# Output of a DFT surrogate for known or invented materials (not first-principles results)

Task: estimate the ML-r2SCAN result for Ag2Zn4Be (R-3m).
Answer: interband ε2 (5 eV) 2.78

Task: estimate the ML-r2SCAN result for InAl2 (C2/m).
Answer: interband ε2 (5 eV) 1.10

Task: estimate the ML-r2SCAN result for In2ZnRh4Er (P4/mmm, no. 123).
Answer: interband ε2 (5 eV) 8.7

Task: estimate the ML-r2SCAN result for Ra$_4$Hg$_4$As (P$\bar{3}$m1, #164).
Answer: interband ε2 (5 eV) 4.05

Q: What does ML-r2SCAN give for BeScCo$_4$P$_4$ (P4/mmm, #123)?
A: The interband ε2 (5 eV) is 9.9.

Q: What does ML-r2SCAN give for ScHf$_3$Os$_4$ (Im$\bar{3}$m, #229)?
A: The interband ε2 (5 eV) is 16.5.

Task: estimate the ML-r2SCAN result for Mg5Sc (P-1).
Answer: interband ε2 (5 eV) 1.82

Q: What does ML-r2SCAN+rVV10 give for Ir$_2$LaGaO (P4/mmm, #123)?
A: The interband ε2 (5 eV) is 7.61.

Q: What does ML-r2SCAN give for UCa$_2$Pt$_9$ (R$\bar{3}$m, #166)?
A: The interband ε2 (5 eV) is 6.31.

Q: What does ML-r2SCAN give for La$_2$PdSn$_4$ (Amm2, #38)?
A: The interband ε2 (5 eV) is 8.02.

Q: What does ML-r2SCAN give for Ca$_7$Pd$_3$ (P6$_3$mc, #186)?
A: The interband ε2 (5 eV) is 3.06.

Q: What does ML-r2SCAN give for Ba$_3$Ca$_8$Zn$_4$Cu$_3$Pd (Pm$\bar{3}$m, #221)?
A: The interband ε2 (5 eV) is 3.08.

Task: estimate the ML-r2SCAN result for SrTh$_4$Zn$_3$Ag$_2$Ru$_2$ (Amm2, #38).
Answer: interband ε2 (5 eV) 6.60

Q: What does ML-r2SCAN give for CrRuGa$_2$ (Fm$\bar{3}$m, #225)?
A: The interband ε2 (5 eV) is 8.16.

Q: What does ML-r2SCAN give for BiIn$_2$Te$_4$ (R$\bar{3}$m, #166)?
A: The interband ε2 (5 eV) is 6.34.

Q: What does ML-r2SCAN give for Ag$_4$AuCu$_4$ (I4/mmm, #139)?
A: The interband ε2 (5 eV) is 4.48.

Q: What does ML-r2SCAN give for ScTaAu (P4/nmm, #129)?
A: The interband ε2 (5 eV) is 9.7.

Q: What does ML-r2SCAN give for Ba3ScZn4 (P4/mmm)?
A: The interband ε2 (5 eV) is 4.21.

Q: What does ML-r2SCAN give for Hf$_3$OsSb$_2$P$_2$ (P3m1, #156)?
A: The interband ε2 (5 eV) is 10.9.

Q: What does ML-r2SCAN give for Pt2ZnAs (Cmcm)?
A: The interband ε2 (5 eV) is 8.27.

Task: estimate the ML-r2SCAN result for HfV3B4 (Pmm2).
Answer: interband ε2 (5 eV) 10.8

Q: What does ML-r2SCAN give for PrMn$_3$PbAu (P6$_3$/mmc, #194)?
A: The interband ε2 (5 eV) is 7.58.

Task: estimate the ML-r2SCAN result for Mg$_2$N (P4$_2$/mnm, #136).
Answer: interband ε2 (5 eV) 4.00

Task: estimate the ML-r2SCAN result for Pu$_2$SnPd$_2$ (C2/m, #12).
Answer: interband ε2 (5 eV) 8.28